# A fitted model's guesses for real and hypothetical materials (not simulated directly)

With ML-r2SCAN, we obtain for a film of GdB2 on ZnTe(001) a γ_int of 0.1 J m⁻².

With ML-r2SCAN, we obtain for La2Ac2Sb2O9 (space group R-3m, No. 166) an effective mass of electrons of 1.1 m_e.

With ML-r2SCAN, we obtain for 84ZnO-9WO3-7SiO2 glass (mol%) (remark: a learned potential made the glass) a total dielectric constant (electronic + ionic) of 13.

Calculations on Ge35Sb15Te35Se15 glass with ML-r²SCAN+rVV10 (remark: a learned potential made the glass) yield an elastic modulus of 27 GPa.